Learned estimates of DFT results for real and hypothetical materials (not calculations):

ML-r2SCAN+rVV10 gives 1L-WS2 supported on TiN(110) an unrelaxed work of separation W_sep of 1.10 J/m2. ML-r2SCAN+rVV10 predicts that 1L-ZrS3 supported on ZrSiSe has an unrelaxed work of separation W_sep of 0.30 J/m2. ML-r2SCAN+rVV10 predicts that 1L-GeS supported on 1T-TaS2 has an unrelaxed work of separation W_sep of 0.33 J/m2. ML-r2SCAN+rVV10 predicts that 1L-α-In2Se3 (octahedral In down) supported on Mo(110) has an unrelaxed work of separation W_sep of 5.16 J/m2. ML-r2SCAN+rVV10 gives 1L-PtSe2 supported on Sb(0001) an unrelaxed work of separation W_sep of 0.27 J/m2. ML-r2SCAN+rVV10 predicts that 1L-GeS supported on Al(111) has an unrelaxed work of separation W_sep of 0.58 J/m2. ML-r2SCAN+rVV10 gives 1L-MoTe2 supported on Hf(0001) an unrelaxed work of separation W_sep of 1.57 J/m2. ML-r2SCAN+rVV10 gives monolayer α-In2Se3 (tetrahedral In down) on Ti3C2Cl2 an unrelaxed work of separation W_sep of 0.22 J/m2. ML-r2SCAN+rVV10 gives 1L-MoS2 supported on Mo(100) an unrelaxed work of separation W_sep of 2.69 J/m2. ML-r2SCAN+rVV10 gives 1L-GaSe supported on TiC(100) an unrelaxed work of separation W_sep of 0.40 J/m2. ML-r2SCAN+rVV10 gives 1L-WSSe (Se side down) supported on Rh(110) an unrelaxed work of separation W_sep of 1.41 J/m2. ML-r2SCAN+rVV10 gives 1L-MoTe2 supported on Pt3Sn(111) an unrelaxed work of separation W_sep of 1.14 J/m2. ML-r2SCAN+rVV10 gives 1L-ZrS3 supported on VS2 an unrelaxed work of separation W_sep of 0.29 J/m2. ML-r2SCAN+rVV10 predicts that 1L-GaS supported on Zn(10-10) has an unrelaxed work of separation W_sep of 0.31 J/m2. ML-r2SCAN+rVV10 gives 1L-MoSi2N4 supported on Sn(101) an unrelaxed work of separation W_sep of 0.29 J/m2. ML-r2SCAN+rVV10 predicts that 1L-PtTe2 supported on ZrN(100) has an unrelaxed work of separation W_sep of 1.38 J/m2.